ML estimates for possibly hypothetical materials (not calculations):

| Formula | Space group | System | Functional | Remark | Result |
|---|---|---|---|---|---|
| metallic silver (Ag) | P6₃/mmc | dilute Ti dopant | ML-r2SCAN | - | solution energy E_sol (elemental solute reference) 0.63 eV |
| Ca₂In₄SiS₉ | P1̄ | - | ML-r2SCAN | - | ε_s 20.8 |
| Ba₂ZnSb₂ | Ibam | La_Ba center, defect formation energy minimized over growth conditions | ML-r²SCAN+rVV10 with HSE06 band edges | further charges may be stable | defect formation energy E^f for a mid-gap Fermi level 0.40 eV |
| a-Ta–Hf–Sc–O (16.7 at.% Ta, 12.1 at.% Hf, 2.2 at.% Sc and 69.1 at.% O) | - | - | ML-r2SCAN | a learned potential made the glass | static relative permittivity ε_r 18.5 |
| AgSi₃/amorphous ZrO₂ interface | - | - | ML-r2SCAN | a learned potential made the glass; this method failed a lab check | Φ_m,eff 3.86 eV |
| TiPtGe | F4̄3m | vanadium substituting for Ge, defect formation energy minimized over growth conditions | ML-r²SCAN with HSE06 band edges | further charges may be stable | defect formation energy E^f for a mid-gap Fermi level 1.49 eV |
| Nb₂AlNiO₆ | P2₁/c | V_O⁰ center, oxygen chemical potential at its upper limit | ML-r2SCAN | - | formation energy E_f 5.35 eV |
| Ag (001)/FeB-structured ZrSi (111) | - | - | ML-r²SCAN+rVV10 | this method failed a lab check | interfacial cleavage energy 2.11 J m-2 |
| Ba₃Tb₂O₆ | I4/mmm | V_Ba center, defect formation energy minimized over growth conditions | ML-r²SCAN with HSE06 band edges | further charges may be stable | defect formation energy E^f for a mid-gap Fermi level 0.31 eV |
| CoSn₂ (110) (I4/mcm)/Ti₂InN (101̄0) (P6₃/mmc) stack | - | - | ML-r²SCAN+rVV10 | this method failed a lab check | work of separation (WoS) 1.57 J m-2 |
| Ag₃Ge₄Te | Pnma | V_Te⁰ center, tellurium chemical potential at its upper limit | ML-r²SCAN+rVV10 | - | formation energy E_f 1.65 eV |
| Ir host with Fe solute at T = 650 K | - | - | ML-r2SCAN | - | segregation free energy at grain boundaries (ΔF_seg) -0.16 eV |
| Co (101̄0)/1L HfSe₂ junction | - | - | ML-r²SCAN+rVV10 | - | unrelaxed work of separation W_sep 1.08 J m-2 |
| NbPd₃ (112) (I4/mmm)/Pb₂ZrTiO₆ (100) (I4mm) [perovskite (110)] Schottky contact | - | - | ML-r²SCAN+rVV10 with HSE06 band edges | this method failed a lab check | φ_Bn 0.83 eV |
| P63mc GaN(11-20) on F-43m GaN(110) | - | - | ML-r²SCAN+rVV10 | this method failed a lab check | work of separation (WoS) 3.63 J m-2 |
| a-B–Mg–Si–O (25.2 at.% B, 11.1 at.% Mg, 4.9 at.% Si and 58.8 at.% O) | - | - | ML-r²SCAN+rVV10 | a learned potential made the glass | ρ 2.29 g cm⁻³ |